Pb(100)/Li2Te(111) contact by ML-r2SCAN+rVV10 with HSE06 band edges (remark: this method failed a lab check) -> Schottky barrier to the conduction band 1.66 eV
HfTe2(0001)/PbTe(100) contact by ML-r2SCAN+rVV10 with HSE06 band edges (remark: this method failed a lab check) -> Schottky barrier to the conduction band 0.40 eV
Fm-3m ThN(100) on F-43m ZnTe(100), fit 2 by ML-r2SCAN+rVV10 with HSE06 band edges (remark: this method failed a lab check) -> Schottky barrier to the conduction band 0.63 eV
Ag(110)/Ba2ZnN2(110) contact by ML-r2SCAN+rVV10 with HSE06 band edges (remark: this method failed a lab check) -> Schottky barrier to the conduction band 0.13 eV
Ta2Se3(10-1)/TlCl(100) contact by ML-r2SCAN+rVV10 with HSE06 band edges (remark: this method failed a lab check) -> Schottky barrier to the conduction band 1.27 eV
LuRh2(100)/Sr2SnS4(010) contact by ML-r2SCAN+rVV10 with HSE06 band edges (remark: this method failed a lab check) -> Schottky barrier to the conduction band 0.90 eV
ZrSi(001)/La2O2Te(103) contact by ML-r2SCAN+rVV10 with HSE06 band edges (remark: this method failed a lab check) -> Schottky barrier to the conduction band 1.10 eV
Ag2F(10-10)/GaSb(110) contact by ML-r2SCAN+rVV10 with HSE06 band edges (remark: this method failed a lab check) -> Schottky barrier to the conduction band 0.69 eV
Cmcm NbB(010) on P-3m1 ZrS2(0001) by ML-r2SCAN+rVV10 with HSE06 band edges (remark: this method failed a lab check) -> Schottky barrier to the conduction band 0.21 eV
Nb(110)/BaZnOS(001) contact by ML-r2SCAN+rVV10 with HSE06 band edges (remark: this method failed a lab check) -> Schottky barrier to the conduction band 0.97 eV
P63/mcm Zr5Si3(0001) on P63/mmc WS2(0001) by ML-r2SCAN+rVV10 with HSE06 band edges (remark: this method failed a lab check) -> Schottky barrier to the conduction band 0.56 eV
LaSb(100)/Sr3Ti2O7(001) contact by ML-r2SCAN+rVV10 with HSE06 band edges (remark: this method failed a lab check) -> Schottky barrier to the conduction band 0.49 eV
Bi3Se4(0001)/TiS2(0001) contact by ML-r2SCAN+rVV10 with HSE06 band edges (remark: this method failed a lab check) -> Schottky barrier to the conduction band 0.26 eV
I4/mmm TiAl3(101) on R-3 ZnSnF6(01-12) by ML-r2SCAN+rVV10 with HSE06 band edges (remark: this method failed a lab check) -> Schottky barrier to the conduction band 0.36 eV
Ti2AlN(0001)/cubic C(100) contact by ML-r2SCAN+rVV10 with HSE06 band edges (remark: this method failed a lab check) -> Schottky barrier to the conduction band 4.18 eV
Fm-3m Co(100) on Cmce Ba5Sb4(100) by ML-r2SCAN+rVV10 with HSE06 band edges (remark: this method failed a lab check) -> Schottky barrier to the conduction band 0.25 eV
Bi(01-15)/CaF2(111) contact, coincidence cell 2 by ML-r2SCAN+rVV10 with HSE06 band edges (remark: this method failed a lab check) -> Schottky barrier to the conduction band 3.71 eV
CrO2(100)/PbF2(110) contact by ML-r2SCAN+rVV10 with HSE06 band edges (remark: this method failed a lab check) -> Schottky barrier to the conduction band 3.42 eV
YSi(111)/SrN6(001) contact by ML-r2SCAN+rVV10 with HSE06 band edges (remark: this method failed a lab check) -> Schottky barrier to the conduction band 1.41 eV
tetragonal MoO2(100)/ZnSe(110) contact by ML-r2SCAN+rVV10 with HSE06 band edges (remark: this method failed a lab check) -> Schottky barrier to the conduction band 1.79 eV
SrPd5(10-10)/Lu2O3(100) contact by ML-r2SCAN+rVV10 with HSE06 band edges (remark: this method failed a lab check) -> Schottky barrier to the conduction band 2.33 eV
P21/m Ta2Se3(10-1) on P4/nmm Ba2OTe(001) by ML-r2SCAN+rVV10 with HSE06 band edges (remark: this method failed a lab check) -> Schottky barrier to the conduction band 1.91 eV
Ti5Se4(110)/LiI(100) contact by ML-r2SCAN+rVV10 with HSE06 band edges (remark: this method failed a lab check) -> Schottky barrier to the conduction band 2.18 eV
Al(111)/CdCl2(0001) contact, coincidence cell 2 by ML-r2SCAN+rVV10 with HSE06 band edges (remark: this method failed a lab check) -> Schottky barrier to the conduction band 0.34 eV